Source of all values: a machine-learned model estimating the named method's output, not calculations or measurements. Some random noise has been added.

Density functional theory with ML-HSE06 puts the binding energy for the nearest-neighbour pair of the Hf_In substitutional defect and substitutional S on the As site in InGaAs2 (remark: all defects neutral) at 0.4 eV.
For reference, the ML-HSE06 pair binding strength (energy by which the neutral pair lies below its separate neutral constituents) for Mg occupying one In site with Si substituting for P as its nearest neighbour in InP (F-43m) is -0.06 eV.
For the pair dissociation energy (energy needed to split the neutral pair into isolated neutral defects) for a complex of a single Fe atom replacing Al and an extra H atom between lattice sites at nearest-neighbour separation in wurtzite AlN, the ML-HSE06 value is 1.7 eV.
Entry for the V_Ti defect paired with one H atom in place of a host O atom at nearest-neighbour distance in tetragonal SrTiO3: ML-HSE06 neutral-pair binding energy (positive when the pair is more stable than its separate neutral parts) = 3.6 eV.
Result for Bi substituting for O and substitutional Cd on the Sn site in adjacent positions in the SnO lattice, ML-HSE06 level, defect binding energy (pair and separate parts all uncharged, positive means bound): about 0.9 eV.
If you need the binding energy (drop in energy from two distant neutral defects to one neutral pair) for the nearest-neighbour pair of O at a site normally held by Se and C occupying one Se site in ZnSe, ML-HSE06 gives 0.4 eV.
